Calculated results with some random noise added

crystal, space group, case, functional, remark, result
rutile SnO2, -, Ga_Sn-Ga_Sn complex, approximate HSE06, -, "energy lowering upon pairing, Ga_Sn(-1) + Ga_Sn(-1) → Ga_Sn–Ga_Sn(-2) -0.28 eV"
m-HfO2, -, complex of fluorine replacing an oxygen atom and substitutional lutetium on the hafnium sublattice, approximate HSE06, -, binding energy (positive if they attract) (between neutral defects) 5.47 eV
diamond (C), -, Be_C-O_C pair, approximate HSE06, -, "complex binding energy, Be_C(0) + O_C(+1) → Be_C–O_C(+1) 4.85 eV"
4H-SiC, -, V_C defect next to Sc substituting for Si, approximate HSE06, -, complex binding energy for total charge +1 2.92 eV
θ-Al2O3, -, Mg_Al-V_O complex, approximate HSE06, -, E_C − ε(+1/-1) 2.9 eV
beta-Ga2O3, C2/m, nearest-neighbour pair of Zn on the Ga sublattice and the Be-on-Ga substitution, approximate HSE06, the host may rearrange around Be_Ga–Zn_Ga(+1), +1/0 level below the conduction band minimum 4.08 eV
bixbyite In2O3, Ia-3, one F atom in place of a host O atom paired with Si at a site normally held by In at nearest-neighbour distance, approximate HSE06, -, binding energy (positive if they attract) (between neutral defects) 0.47 eV
SrTiO3, I4/mcm, "interstitial Mo atoms in charge state +6, tetragonal", approximate HSE06, "In r2SCAN a form with the displaced host atom further from the guest, or the host further rearranged, lies up to 0.1 eV below the lowest compact form", activation energy for migration (in all three dimensions) 3.1 eV